Estimates for ideal, clean interfaces

ML-predicted r²SCAN+rVV10 predicts that Cmcm BaZnOS(011) on I4/mmm Tb2O2Te(102) has an interfacial work of separation of 1.2 J/m^2.